ML-r2SCAN+U on a learned potential's paths gives Sr migration by the vacancy mechanism in Sr6AlCr(BO3)6 [R-3] (charge: 2, path: the easiest) an activation barrier for hopping of 2.05 eV.

ML-r2SCAN+rVV10 gives Ce3Ba2 [P-4m2] an estimated VBM–CBM gap of 0.00 eV.

ML-r²SCAN gives Ti2Nb3Zn10Au [C2/m] an estimated VBM–CBM gap of 0.00 eV.

ML-r2SCAN+rVV10 with HSE06 band edges gives CaMoO4(101) deposited on tetragonal HfO2(101) a valence-band edge of CaMoO4 above that of HfO2 of -0.28 eV.

ML-r2SCAN with HSE06's shift gives amorphous Sb12Sn15Te73 (remark: a learned potential made the glass; this method failed a lab check) an estimated E_Tauc of 0.33 eV.

ML-HSE06 + spin-orbit coupling predicts that the junction between CdTe and Hg0.3125Zn0.5625Cd0.125Te, strained to ZnTe (001) (remark: this method failed a lab check) has a conduction-band edge of Hg0.3125Zn0.5625Cd0.125Te above that of CdTe of -0.10 eV.

ML-r²SCAN predicts that Y2OSeF2 [R-3m] (at T = 300 K) has an isotopically pure lattice thermal conductivity of 4.4 W/(m K).

ML-r2SCAN+rVV10 with HSE06 band edges gives fluorine substituting for sulfur (F_S) in Ag3NbS4 [P-43m] (remark: further charges may be stable) a (0/1−) CTL above the VBM of 2.01 eV.

ML-r²SCAN gives AlNbO4 [C2/c] (remark: without LO-TO splitting) a maximum zone-center phonon frequency (no LO-TO splitting) of 886 1/cm.

ML-r²SCAN gives Fr3CuO2 [P21/c] (remark: without LO-TO splitting) a maximum zone-center phonon frequency (no LO-TO splitting) of 631 1/cm.

ML-r²SCAN gives Y2Au3Si [Pmm2] a free-carrier plasma frequency of 4.47 eV.

ML-r²SCAN predicts that Ti4Cr [I4/m] has an estimated VBM–CBM gap of 0.00 eV.